formula	space group	functional	highest longitudinal-optic mode frequency at the Brillouin zone centre [cm^-1]
CuGaTe₄Zn₂	#121	ML-r2SCAN+rVV10	220
BaF₅Ni	#19	ML-r2SCAN+U	644
Na₂O₇SU	#40	ML-r²SCAN	1185
AlO₉V₃	#15	ML-r²SCAN	1073
ZnLa2GeN4	C2	ML-r²SCAN	771
Bi₂InK₂Rb₃	#166	ML-r2SCAN+rVV10	144
AsBr₃O	#12	ML-r2SCAN+rVV10	780
LiTeO(BiO4)	Pnma	ML-r²SCAN	812
CuGeO3	P-31m	ML-r²SCAN	846
AgCeO₁₂P₄	#14	ML-r2SCAN+U	1321
Hf2N2S	P-3m1	ML-r²SCAN	695
HfMgO₆Se	#163	ML-r²SCAN	748
HfN₂Sn	#122	ML-r²SCAN	768
Br₆CoFeNi	#102	ML-r2SCAN+U	244
AsFeO₆Zn₂	#64	ML-r2SCAN+U	763
BeN₂S	#33	ML-r²SCAN	1124
EuK₃O₈Sb₂	#11	ML-r²SCAN	815
KH₁₁C₉N₆	#15	ML-r²SCAN	3443
NaYSiO4	Pnma	ML-r²SCAN	1053
AlO₇TaW	#186	ML-r2SCAN+rVV10	1046
HgAl4As4Se	R3m	ML-r²SCAN	404
Cu₃Mg₁₀S₉Se₅Ta	#160	ML-r2SCAN+rVV10	420
AsIn₂O₅	#2	ML-r²SCAN	877
Na14ZrNb14Se7S23	P-1	ML-r²SCAN	394
C₈H₂₀Bi₃N₂O₁₄Zr₄	#2	ML-r2SCAN+rVV10	3363
O₆P₂Pd	#53	ML-r²SCAN	1281
Yb(NO3)3	P21/c	ML-r2SCAN+rVV10	1684
Al2Zn2CdGaP3S3	R3m	ML-r²SCAN	488
AsF₅	#1	ML-r2SCAN+rVV10	844
BaSrTa2O7	Immm	ML-r²SCAN	880
C₂₀H₂₀AgF₆N₄Sb	#82	ML-r²SCAN	3289
As₃LaO₉	#9	ML-r²SCAN	1014